Compound, Symmetry, Method, Result
I-4 ZnAl2Se4(100) on C2/m Ca3V2O8(11-2), -, ML-r2SCAN+rVV10, interface dipole barrier 0.94 eV
SrNiGe₃, I4mm, ML-DFT (r2SCAN), Poisson's ratio ν 0.269
Zr₅GaSn₂, I4/mcm, ML-DFT (r2SCAN), cohesive energy (E_coh) 5.36 eV atom⁻¹
Na2Mn2ZnNiF11, P21/m, ML-r2SCAN+U, fractional change in magnetic moment per fractional change in volume 0.05